This document contains no calculations or measurements, only machine-learned estimates of what each named method would give. Some random noise has been added.

When the Ni(001)/LiGaO2(010) interface after the addition of nitrogen at an areal density of 13.1 nm^-2 (remark: not checked against measurements) is treated with ML-predicted r2SCAN, the work of separation is 0.36 J m⁻².
If ML-predicted r2SCAN is used for the Ir(111)/B-terminated VB2(0001) stack with an amount of oxygen equivalent to 1/4 ML between the layers (remark: not checked against measurements), the resulting relaxed work of separation is about 1.8 J m⁻².
The short answer is that the ML-predicted r2SCAN+rVV10 work of separation after relaxation for the Co(0001)-on-Sn-terminated SrSnO3(010) interface carrying 4.1 atoms/nm² of nitrogen (remark: this method failed a lab check: a work of adhesion's change between two substrates) is about 1.3 J m⁻².
The value we adopt for the ML-predicted r2SCAN film-substrate work of separation (including relaxation, with the impurity remaining on the surface where it is more stable) of NiAl(110) bonded to N-terminated Ta2N(-12-11) with chlorine at 3.9 atoms per nm² in between (remark: not checked against measurements) is 0.0 J m⁻².
Within ML-predicted r2SCAN+rVV10, the work of separation after relaxation for W(110) deposited over 0.86 ML of carbon on Si-terminated CoSi(111) (remark: this method has passed no lab check, and failed one on pairs that react) comes to 3.2 J m⁻².
